Throughout this document, values are a machine-learned model's estimates of what the named functional would produce, not calculations or measurements. Some random noise has been added.

Modelling a complex of a single vanadium interstitial and a single S interstitial at nearest-neighbour separation in SiGe, ordered as zinc blende (the real alloy is random) with estimated HSE06, one finds that the pair binding energy (neutral charge states, negative if unbound) is 0.8 eV.
What does estimated HSE06 give for the defect-defect binding energy of an interstitial C atom next to one Al atom in place of a host Ge atom in Ge (Fd-3m) (remark: all defects neutral)? 1.2 eV.
Applied to Sb occupying one Ge site with O on a host lattice site as its nearest neighbour in Ge (Fd-3m), estimated HSE06 gives the defect binding energy (pair and separate parts all uncharged, positive means bound) as about 1.34 eV.
System: silicon containing a single N atom replacing Si and a substitutional Ni atom as nearest neighbours; functional: estimated HSE06; pair binding energy (neutral charge states, negative if unbound): 2.1 eV.
With exchange and correlation described by estimated HSE06, the pairwise binding energy for SiGe, ordered as zinc blende (the real alloy is random) containing the Fe_i defect and the S_i defect as nearest neighbours (remark: all defects neutral) is 1.2 eV.
The estimated HSE06 data give the pair binding energy (neutral charge states, negative if unbound) for a pair of adjacent defects in silicon comprising one Ca atom in place of a host Si atom and a single vanadium atom replacing Si as 3.3 eV.
Method: estimated HSE06; property: sequential binding energy (energy with which the preformed neutral cluster holds one further neutral interstitial); structure: Cl at an interstitial site trapped by a cluster of three N substituted next to a vacancy in germanium; value: about 4.05 eV.
Evaluating the binding energy (drop in energy from two distant neutral defects to one neutral pair) for Na at an interstitial site as a nearest neighbour of the Ta interstitial in germanium with estimated HSE06 gives 1.2 eV.
What does estimated HSE06 give for the defect-pair binding energy of SiGe, ordered as zinc blende (the real alloy is random) with an extra Nb atom between lattice sites sitting right next to P on the Si sublattice (remark: all defects neutral)? 0.6 eV.
The defect binding energy (pair and separate parts all uncharged, positive means bound) obtained with estimated HSE06 for the Ta_i defect in the first coordination shell of a single Au atom replacing Ge in Ge is about 1.8 eV.
Within the estimated HSE06 approximation, the association energy (energy released on pairing, with all species neutral) for Sc substituting for Si adjacent to As at a site normally held by Ge in SiGe takes the value 1.8 eV.
The estimated HSE06 number for the pairing energy (isolated neutral defects minus neutral pair, positive if bound) of W on the Si sublattice and one Se atom in place of a host Si atom on neighbouring sites in SiGe, ordered as zinc blende (the real alloy is random) is about 1.7 eV.
